{"compound": "Ce(001) bonded to graphite-type C(0001)", "method": "ML-r²SCAN+rVV10", "remark": "this method failed a lab check", "separation work [J m-2]": 1.14}
{"compound": "tetragonal Tl4MoO5", "space_group": "I-4, No. 82", "method": "ML-r²SCAN+U", "shear modulus [GPa]": 8.7}